According to ML-HSE06 hybrid DFT, Li₂Mn₃Sb₃Te₆Br₄Cl [C2/m, monoclinic] has an estimated energy gap of 1.31 eV.
According to ML-HSE06 hybrid DFT, C24H24CuN6O14S2 [P-1] has an estimated energy gap of 3.42 eV.
At the ML-HSE06 hybrid DFT level, MgTa2Ti4Cu2WO18 [P21/c] shows an estimated energy gap of 2.15 eV.
According to ML-GW (G₀W₀@r²SCAN), BO₂ [P4̄n2, tetragonal] has an estimated energy gap of 8.96 eV.